Estimates, from a fitted model

Columns: ML-estimated thermal conductivity [W/(m K)]; ML-estimated melting point T_m [K]; ML-estimated Debye temperature [K]; ML-estimated highest phonon frequency [cm^-1]; ML-estimated volume modulus [GPa]
OsP4Si3, 11.2 1741 510 527 140
Ca4Sb2Te (I-42d), 1.15 1717 250 231 40.1
O6Pb3Te, 1.35 1288 230 687 78
EuLu2Se12V2Y2, 0.80 1538 230 293 63
CeLiO2, 3.10 2077 420 545 102
CrSiGa3, 4.68 1027 390 397 101
SbBr5, 0.79 317 110 270 7.8
AgAl2Nd, 19.1 1381 320 313 79